Estimates for ideal, clean interfaces

With ML-r²SCAN+rVV10, we obtain for the fcc Au(110)/fcc Pd(110) interface a work of separation of 3.07 J/m².

Calculations on Pnma PtSi(011) on P63/mmc Tl(0001) with ML-r²SCAN+rVV10 yield a work of separation of 1.37 J/m².

With ML-r²SCAN+rVV10, we obtain for the tetragonal Pd4S(001)/B2 TbMg(100) interface a work of separation of 4.33 J/m².

Calculations on Fd-3m TiW(111) [bcc (111)] on P63mc ZnO(11-20) with ML-r²SCAN+rVV10 (remark: this method failed a lab check: work of separation) yield a work of separation of 3.42 J/m².

Calculations on Im-3m V(110) on Fm-3m Au(100) with ML-r²SCAN+rVV10 yield a work of separation of 4.04 J/m².

With ML-r²SCAN+rVV10, we obtain for P-62m TaN(11-20) on I4/mmm Gd2BiO2(103) a work of separation of 1.64 J/m².

With ML-r²SCAN+rVV10, we obtain for the B2 VTc(100)/cubic GeTe(110) interface (remark: this method failed a lab check: work of separation) a work of separation of 3.17 J/m².

Calculations on the monoclinic Ba2ZnO3(001)/double perovskite Ca3WO6(001) interface with ML-r²SCAN+rVV10 yield a work of separation of 1.24 J/m².

Calculations on the CsCl-type LiTl(110)/tetragonal TaO2(100) interface with ML-r²SCAN+rVV10 yield a work of separation of 0.95 J/m².

Calculations on the zinc-blende ZnTe(111)A/trigonal BaMg2P2(0001) interface with ML-r²SCAN+rVV10 yield a work of separation of 0.91 J/m².

With ML-r²SCAN+rVV10, we obtain for the trigonal Sc2C(01-11)/monoclinic ZnSiO3(110) interface (remark: this method failed a lab check: work of separation) a work of separation of 2.32 J/m².

Calculations on the TaN(11-20) (P-6m2)/delafossite PtCoO2(0001) interface with ML-r²SCAN+rVV10 yield a work of separation of 5.86 J/m².

With ML-r²SCAN+rVV10, we obtain for the cubic NiMnSb(111)/tetragonal Nb5Te4(100) interface a work of separation of 1.17 J/m².

With ML-r²SCAN+rVV10, we obtain for the cubic YZn(110)/rhombohedral Zr3O(0001) interface a work of separation of 2.88 J/m².

Calculations on Hf(0001) on RuO2(101) (rutile structure) with ML-r²SCAN+rVV10 (remark: this method has passed no lab check, and failed one on pairs that react) yield a work of separation of 5.88 J/m².

With ML-r²SCAN+rVV10, we obtain for the cubic MgPd(110)/rhombohedral CuRhO2(01-12) interface (remark: this method failed a lab check: work of separation) a work of separation of 2.27 J/m².